Surrogate-model predictions

Compound & System & Method & Binding energy (positive if they attract) (between neutral defects) [eV] \\
\hline
monoclinic HfO2 & complex of I on the O site and a Hf vacancy & surrogate HSE06 & 8.47 \\